Predictions of a model fitted to DFT for materials that may not exist (not simulated directly):

Calculations on crystalline NbC on amorphous ZrO2 with 4.5 O/nm² between them with ML-DFT (r2SCAN) (remark: a learned potential made the glass; this method failed a lab check) yield an effective work function of 3.83 eV.
Calculations on the Ti3W/a-ZrO2 interface with ML-DFT (r2SCAN) (remark: a learned potential made the glass; this method failed a lab check) yield an effective work function of 3.76 eV.